Q: What does an ML model of the study of a defect (r²SCAN, against HSE06's band edges) give for Cr on W's site in Zn2WO5 (space group P21/c) (remark: further charges may be stable)?
A: The defect formation energy E_f (EF at midgap, most favorable chemical potentials) is 1.31 eV.

Q: What does ML-r²SCAN with HSE06 band edges give for Cl_S in Mg1 Mo3 S4 (space group No. 2) (growth conditions most conducive to defect formation) (remark: further charges may be stable)?
A: The formation energy with the Fermi level at midgap is 1.14 eV.

Q: What does ML-r²SCAN with HSE06 band edges give for Zr_Sc in O10 Sc2 Si3 Sr1 (space group No. 11) (growth conditions most conducive to defect formation) (remark: further charges may be stable)?
A: The formation energy with the Fermi level at midgap is -0.55 eV.

Task: estimate the ML-r²SCAN with HSE06 band edges result for Au_La in Au1 La1 S1 Te1 (space group No. 14) (growth conditions most conducive to defect formation) (remark: further charges may be stable).
Answer: formation energy with the Fermi level at midgap 1.32 eV

Q: What does an ML model of the study of a defect (r²SCAN, against HSE06's band edges, with one trapped carrier's self-interaction removed) give for interstitial H in AlPO4 (space group P2/c) (remark: further charges may be stable)?
A: The defect formation energy E_f (EF at midgap, most favorable chemical potentials) is 1.90 eV.

Task: estimate the ML-r²SCAN+rVV10 with HSE06 band edges result for Ag on Sc's site in BaHfMg14Sc7Ag9S32 (space group P2/m) (in the growth that favours it most) (remark: further charges may be stable).
Answer: formation energy with the Fermi level at midgap 0.12 eV

Q: What does ML-r²SCAN with HSE06 band edges give for Li_Zn in Mg1 S8 Zn7 (space group No. 216) (growth conditions most conducive to defect formation) (remark: further charges may be stable)?
A: The formation energy with the Fermi level at midgap is -0.13 eV.

Q: What does ML-r²SCAN+rVV10 with HSE06 band edges give for interstitial B in K3BP2 (space group P4/mbm) (in the growth that favours it most) (remark: further charges may be stable)?
A: The formation energy with the Fermi level at midgap is 3.11 eV.

Q: What does an ML model of the study of a defect (r²SCAN, against HSE06's band edges, with one trapped carrier's self-interaction removed) give for Cu_i in As1 Ge2 Li1 O6 (space group No. 6) (remark: further charges may be stable)?
A: The defect formation energy E_f (EF at midgap, most favorable chemical potentials) is 1.65 eV.

Task: estimate the ML-r²SCAN with HSE06 band edges result for Ni_Zn in Be3 Te4 Zn1 (space group No. 215) (growth conditions most conducive to defect formation) (remark: further charges may be stable).
Answer: formation energy with the Fermi level at midgap 0.70 eV

Q: What does an ML model of the study of a defect (r²SCAN, against HSE06's band edges) give for Sb_i in α-Bi2Mo3O12 (remark: further charges may be stable)?
A: The defect formation energy E_f (EF at midgap, most favorable chemical potentials) is 0.55 eV.

Q: What does ML-r²SCAN+rVV10 with HSE06 band edges give for I on Te's site in BiAlTe (space group Pnma) (in the growth that favours it most) (remark: further charges may be stable)?
A: The formation energy with the Fermi level at midgap is 0.82 eV.

Q: What does an ML model of the study of a defect (r²SCAN, against HSE06's band edges, with one trapped carrier's self-interaction removed) give for interstitial H in CaSiO3 (space group C2/c) (remark: further charges may be stable)?
A: The defect formation energy E_f (EF at midgap, most favorable chemical potentials) is 1.10 eV.

Q: What does ML-r²SCAN with HSE06 band edges give for Ga on Zn's site in Zn4GaAgHg2S8 (space group C2) (in the growth that favours it most) (remark: further charges may be stable)?
A: The formation energy with the Fermi level at midgap is -0.09 eV.

Task: estimate the ML-r²SCAN with HSE06 band edges result for Cd_Al in Al2 Ba1 Ge2 O8 (space group No. 15) (growth conditions most conducive to defect formation) (remark: further charges may be stable).
Answer: formation energy with the Fermi level at midgap 1.85 eV

Task: estimate the ML-r²SCAN+rVV10 with HSE06 band edges result for O_Cl in Cl6 I1 Nb3 Se1 (space group No. 156) (growth conditions most conducive to defect formation) (remark: further charges may be stable).
Answer: formation energy with the Fermi level at midgap 0.93 eV

Task: estimate the ML-r²SCAN with HSE06 band edges result for N_O in Ba1 Ni1 O3 (space group No. 194) (growth conditions most conducive to defect formation) (remark: further charges may be stable).
Answer: formation energy with the Fermi level at midgap 3.32 eV

Task: estimate the ML model of the study of a defect (r²SCAN, against HSE06's band edges) result for B_i in Mg1 O3 Si1 (space group No. 148) (remark: further charges may be stable).
Answer: defect formation energy E_f (EF at midgap, most favorable chemical potentials) 4.94 eV

Q: What does an ML model of the study of a defect (r²SCAN, against HSE06's band edges) give for H_i in Ni1 O16 Zn15 (space group No. 8) (remark: further charges may be stable)?
A: The defect formation energy E_f (EF at midgap, most favorable chemical potentials) is 0.40 eV.

Task: estimate the ML-r²SCAN+rVV10 with HSE06 band edges result for K_Ba in Ba1 Mg2 Sb2 (space group No. 164) (growth conditions most conducive to defect formation) (remark: further charges may be stable).
Answer: formation energy with the Fermi level at midgap -0.12 eV

Q: What does ML-r²SCAN+rVV10 with HSE06 band edges give for N_Se in Ag2 Al2 Se3 Te1 (space group No. 5) (growth conditions most conducive to defect formation) (remark: further charges may be stable)?
A: The formation energy with the Fermi level at midgap is 2.17 eV.

Q: What does ML-r²SCAN with HSE06 band edges give for interstitial H in SnGeO4 (space group I41md) (in the growth that favours it most) (remark: further charges may be stable)?
A: The formation energy with the Fermi level at midgap is -0.32 eV.

Task: estimate the ML-r²SCAN with HSE06 band edges result for Eu_i in Ag4 Eu1 P7 Rb15 (space group No. 15) (growth conditions most conducive to defect formation) (remark: further charges may be stable).
Answer: formation energy with the Fermi level at midgap 1.38 eV

Q: What does ML-r²SCAN with HSE06 band edges give for Mg_O in Ba1 O3 Te1 (space group No. 11) (growth conditions most conducive to defect formation) (remark: further charges may be stable)?
A: The formation energy with the Fermi level at midgap is 2.76 eV.